1. CrV2Se6 (space group P63/mmc), (10-11) surface: ML-r2SCAN+rVV10 work function φ 5.44 eV
2. rutile-structured TiO2(100) covered by AgMg(110): ML-r2SCAN+rVV10 with HSE06 band edges electron barrier height 0.32 eV
3. PuSn2Sb (space group I4/mmm, No. 139): ML-r2SCAN+rVV10 predicted band-gap energy 0.00 eV
4. Au3Cu on SiGe(001): ML-r2SCAN meta-GGA specific interface energy γi 0.47 J m-2
5. magnesium dimolybdate (MgMo2O7) (space group Cm, No. 8): ML-r2SCAN meta-GGA (remark: without LO-TO splitting) highest Γ-point phonon frequency 1025 cm⁻¹
6. ScPtCd (space group P-62m, No. 189): ML-r2SCAN meta-GGA (remark: without LO-TO splitting) highest Γ-point phonon frequency 224 cm⁻¹
7. film of TaN(11-20) [P-62m] on monoclinic Zn2V2O7(021): ML-r2SCAN+rVV10 (remark: this method failed a lab check) ideal work of separation (W_sep) 1.14 J m-2
8. HfZrRuSn2 (space group I4mm, No. 107): ML-r2SCAN meta-GGA predicted band-gap energy 0.00 eV
9. gadolinium oxide (Gd2O3) (space group C2/m, No. 12), (0 0 1) surface: ML-r2SCAN+rVV10 ionization potential (IP) 6.05 eV
10. 1L-PtSe2 supported on Sn(101): ML-r2SCAN+rVV10 energy per unit area to separate the interface into unrelaxed slabs 0.48 J m-2
11. Ta3W4C3 (space group P-3m1, No. 164): ML-r2SCAN meta-GGA incompressibility 315 GPa
12. largely disordered RuTl on a HfSiO4 substrate: ML-r2SCAN meta-GGA (remark: a learned potential made the glass; this method failed a lab check) effective work function 4.25 eV